Crystal  Functional  Remark  Result
Pr$_{0.6}$Al$_{0.4}$O$_{1.5}$ in contact with 1L-MoS$_{2}$  ML-r2SCAN with hybrid band edges  a learned potential made the glass; this method failed a lab check; 4f levels left out  ΔE$_{c}$ (Pr$_{0.6}$Al$_{0.4}$O$_{1.5}$ relative to MoS$_{2}$) 3.45 eV
Hf$_{0.7}$La$_{0.3}$O$_{1.59}$N$_{0.18}$ in contact with 4H-SiC  ML-r2SCAN with hybrid band edges  a learned potential made the glass; this method failed a lab check  ΔE$_{c}$ (Hf$_{0.7}$La$_{0.3}$O$_{1.59}$N$_{0.18}$ relative to 4H-SiC) 0.51 eV
La$_{0.7}$B$_{0.3}$O$_{1.5}$ in contact with 1L-WS$_{2}$  ML-r2SCAN with hybrid band edges  a learned potential made the glass; this method failed a lab check  ΔE$_{c}$ (La$_{0.7}$B$_{0.3}$O$_{1.5}$ relative to WS$_{2}$) 3.48 eV
P$_{0.6}$Sr$_{0.4}$O$_{1.9}$ in contact with germanium  ML-r2SCAN with hybrid band edges  a learned potential made the glass; this method failed a lab check  ΔE$_{c}$ (P$_{0.6}$Sr$_{0.4}$O$_{1.9}$ relative to Ge) 4.01 eV